formula  functional  remark  work of separation [J/m²]
two-layer Sr3Cu2O4Br2 slab  ML-r²SCAN+rVV10  this method failed a lab check  0.317
two-layer Mg2Tl2Se5 slab  ML-r²SCAN+rVV10  this method failed a lab check  0.284
two-layer CrOF slab  ML-r²SCAN+rVV10  this method failed a lab check  0.346
two-layer Bi2S3 slab  ML-r²SCAN+rVV10  this method failed a lab check  0.271
bilayer NiCr2Te4  ML-r²SCAN+rVV10  this method failed a lab check  0.435
two-layer Zr5Te2S4 slab  ML-r²SCAN+rVV10  this method failed a lab check  0.389
two-layer AlOBr slab  ML-r²SCAN+rVV10  this method failed a lab check  0.224
two-layer Ti5P2S4 slab  ML-r²SCAN+rVV10  this method failed a lab check  0.396
two-layer BiNi2Se3 slab  ML-r²SCAN+rVV10  this method failed a lab check  0.489
bilayer PbAs2Se4  ML-r²SCAN+rVV10  this method failed a lab check  0.323
two-layer TaGe2Br2 slab  ML-r²SCAN+rVV10  this method failed a lab check  0.267
two-layer LuBiTe3 slab  ML-r²SCAN+rVV10  this method failed a lab check  0.283
two-layer AlGeTe3 slab  ML-r²SCAN+rVV10  this method failed a lab check  0.249
bilayer YOsTe4  ML-r²SCAN+rVV10  this method failed a lab check  0.430
two-layer FeOF slab  ML-r²SCAN+rVV10  this method failed a lab check  0.440
two-layer V2Se6Br slab  ML-r²SCAN+rVV10  this method failed a lab check  0.300
bilayer FeBr3  ML-r²SCAN+rVV10  this method failed a lab check  0.202
two-layer ZrTe slab  ML-r²SCAN+rVV10  this method failed a lab check  0.493
two-layer AsSnTe slab  ML-r²SCAN+rVV10  this method failed a lab check  0.332
two-layer TaS2Cl2 slab  ML-r²SCAN+rVV10  this method failed a lab check  0.228
two-layer FeI3 slab  ML-r²SCAN+rVV10  this method failed a lab check  0.215
bilayer AlTe  ML-r²SCAN+rVV10  this method failed a lab check  0.215
two-layer SbS slab  ML-r²SCAN+rVV10  this method failed a lab check  0.353
bilayer Nb3Te2  ML-r²SCAN+rVV10  this method failed a lab check  0.446